Estimated by a model fitted to DFT

estimated HSE06 run on bixbyite In2O3, complex of Zn in place of one In atom and a Be interstitial finished: charge-conserving binding energy for Zn_In(0) + Be_i(+2) → Zn_In–Be_i(+2) = 0.69 eV
estimated HSE06 run on tungstenite (WS2) (space group P63/mmc), As atom occupying a W site paired with a H_i interstitial finished: pair binding energy at total charge 0 = 1.23 eV
estimated HSE06 run on monoclinic HfO2, 1NN complex of the Cu_i defect with I substituting for O finished: binding energy of the complex formed via I_O(+1) + Cu_i(-1) → I_O–Cu_i(0) = 1.1 eV
ML-estimated HSE06 run on rutile SnO2, Al on Sn's site next to Ti on Sn's site finished: energy gain upon Al_Sn(-1) + Ti_Sn(0) → Al_Sn–Ti_Sn(-1) = 0.04 eV
estimated HSE06 run on In0.5Ga0.5As, with In and Ga in alternate (001) planes (the real alloy is mostly random), nearest-neighbor pair of a missing As atom and Zr in place of one Ga atom finished: binding energy of the neutral pair = 0.31 eV
surrogate HSE06 run on wurtzite GaN, W on the Ga site next to substitutional Y on the Ga sublattice finished: binding energy (positive if they attract) (W_Ga(+3) + Y_Ga(0) → W_Ga–Y_Ga(+3)) = 0.12 eV
ML-HSE06 run on β-Ga2O3, nearest-neighbour configuration of interstitial C and Si occupying one Ga site finished: fixed-charge binding energy (q = +1) = 0.16 eV
ML-predicted HSE06 run on θ-Al2O3, nearest-neighbor pair of interstitial H and interstitial C finished: fixed-charge binding energy for C_i(-1) + H_i(+1) → C_i–H_i(0) = 2.09 eV
ML-estimated HSE06 run on wurtzite ZnO (space group P63mc), nearest-neighbour configuration of Be substituting for Zn and Fe at an interstitial site finished: binding energy, neutral complex from neutral partners = 0.48 eV
estimated HSE06 run on β-Si3N4 (space group P63/m), bromine atom occupying a nitrogen site next to a sodium interstitial finished: neutral complex dissociation energy = 1.16 eV
ML-estimated HSE06 run on silicon, nearest-neighbour configuration of interstitial C and a single Na interstitial finished: binding energy for all-neutral constituents = 1.2 eV
surrogate HSE06 run on zinc-blende GaAs (space group F-43m), complex of a single Li interstitial and one Se atom in place of a host As atom at nearest-neighbour separation finished: binding energy (positive if they attract) (between neutral defects) = -0.12 eV